Machine-learning estimates, not calculations

Calculations on a tetragonal TiAl3(101)/monoclinic Cu2SiS3(010) stack with ML-estimated r2SCAN+rVV10 (remark: this method failed a lab check: work of separation) yield a work of separation per unit area of 1.98 J m-2.

Calculations on a cubic Cs2TeBr6(100)/orthorhombic PdS2(001) stack with ML-estimated r2SCAN+rVV10 yield a work of separation per unit area of 0.19 J m-2.

With ML-estimated r2SCAN+rVV10, we obtain for a hexagonal Ti3Se4(10-10)/cubic AuZn(100) stack a work of separation per unit area of 1.36 J m-2.

Calculations on a scheelite ZrGeO4(001)/orthorhombic Ba2ZnAs2(010) stack with ML-estimated r2SCAN+rVV10 yield a work of separation per unit area of 0.76 J m-2.

With ML-estimated r2SCAN+rVV10, we obtain for an orthorhombic Cu2SnTe3(101)/monoclinic In2Ge2O7(010) stack (remark: this method failed a lab check: work of separation) a work of separation per unit area of 1.02 J m-2.

Calculations on a cubic RuAl(100)/orthorhombic antiperovskite Ba3GeO(010) stack with ML-estimated r2SCAN+rVV10 (remark: this method failed a lab check: work of separation) yield a work of separation per unit area of 1.59 J m-2.

With ML-estimated r2SCAN+rVV10, we obtain for P-4m2 HgCdTe2(001) [zincblende (100)] on I4/mmm Sr4P2O(001) a work of separation per unit area of 0.78 J m-2.

With ML-estimated r2SCAN+rVV10, we obtain for a hexagonal Zr5Al3C(10-10)/orthorhombic perovskite NdScO3(100) stack (remark: this method failed a lab check: work of separation) a work of separation per unit area of 2.08 J m-2.

Calculations on a cubic ScSb(100)/orthorhombic RuP2(101) stack with ML-estimated r2SCAN+rVV10 (remark: this method failed a lab check: work of separation) yield a work of separation per unit area of 1.85 J m-2.

With ML-estimated r2SCAN+rVV10, we obtain for a tetragonal WSi2(110)/GdFeO3-type SrRuO3(010) stack a work of separation per unit area of 2.93 J m-2.

Calculations on a tetragonal Hf2Si(001)/cubic LaP(100) stack with ML-estimated r2SCAN+rVV10 (remark: this method failed a lab check: work of separation) yield a work of separation per unit area of 2.51 J m-2.

With ML-estimated r2SCAN+rVV10, we obtain for a cubic TmMg(110)/tetragonal TaP(103) stack a work of separation per unit area of 2.87 J m-2.

Calculations on a chalcopyrite-type ZnSnSb2(101)/rutile-type CoF2(100) stack with ML-estimated r2SCAN+rVV10 yield a work of separation per unit area of 0.56 J m-2.

Calculations on a hexagonal LaZn5(10-10)/hexagonal LaSeF(10-12) stack with ML-estimated r2SCAN+rVV10 (remark: this method failed a lab check: work of separation) yield a work of separation per unit area of 1.68 J m-2.

With ML-estimated r2SCAN+rVV10, we obtain for a cubic SiC2N4(100)/tetragonal Sr4P2O(001) stack a work of separation per unit area of 0.75 J m-2.

With ML-estimated r2SCAN+rVV10, we obtain for Fd-3m Ti2C(100) on Fm-3m ErSb(100) a work of separation per unit area of 2.28 J m-2.